Machine-learning estimates, not calculations

compound & functional & remark & interfacial work of separation [J/m2] \\
\hline
Fm-3m silver(111)/P3_121 germanium dioxide (01-11) stack & ML-r²SCAN+rVV10 & this method failed a lab check: work of separation & 1.8 \\
Fm-3m niobium nitride (100)/P-3m1 Ho2O2Se(01-11) stack & ML-r²SCAN+rVV10 & this method failed a lab check: work of separation & 1.3 \\